Machine-learning estimates, not calculations

estimated r2SCAN+rVV10 run on Nb (110) [Im-3m]/MoO2 (010) [P21/c] junction finished: ideal work of separation (W_sep) = 3.36 J m⁻²
estimated r2SCAN+rVV10 run on Cu15Si4 (100) [I-43d]/AuZn (100) [Pm-3m] junction finished: ideal work of separation (W_sep) = 2.7 J m⁻²